Machine-learning estimates for possibly hypothetical materials (not simulated directly).

ML-DFT (r2SCAN) predicts that Ag<sub>6</sub>MgNi<sub>8</sub>Ru<sub>2</sub>Sc<sub>19</sub> (P-3m1, no. 164) has a cohesive energy of 4.40 eV atom⁻¹.
ML-r2SCAN+U predicts that CoOF (P41212) has an electron mass parallel to the c-axis of 6.5 m_e.
ML-r2SCAN with HSE06's shift gives a-Si<sub>0.42</sub>Hf<sub>0.32</sub>Bi<sub>0.19</sub>La<sub>0.07</sub>O<sub>1.87</sub> (remark: a learned potential made the glass; this method failed a lab check) a refractive index at 633 nm of 1.893.
ML-DFT (r2SCAN) predicts that the (105) facet of Nd<sub>2</sub>O<sub>2</sub>Te (neodymium oxytelluride) (I4/mmm, no. 139) (from the bulk band edges) (remark: 4f levels left out) has an electron affinity of 2.12 eV.